Estimates, from a fitted model

# ML-estimated elastic modulus [GPa]; ML-estimated formation energy [eV per atom]
TmNiSb0.96Bi0.04: 148, -0.95
ZnH (P63mc): 65, 0.00
Mg4Ni3O7: 264, -2.30
KCe0.08Bi0.92Se2: 45.6, -0.85
RuSc2: 95, -0.49
Mg2.99Y0.01Sb1.4Bi0.6 (P-3m1): 38.0, -0.45
Gd2SnO5: 156, -3.17
Nb12AlV6SiC13: 347, -0.63
PrTe2B2C: 90, -0.59
Cu0.05Mn0.95Cl2: 29.3, -1.54
GaSb0.4P0.6O4: 82, -2.23
Ba2YPO6: 193, -3.37
Ce3Ni2Au2N3: 143, -1.06
SrIn2Si2: 79, -0.28
Y0.99Ca0.01CrO3: 260, -3.21
Ta2BeMo3O15: 86, -2.40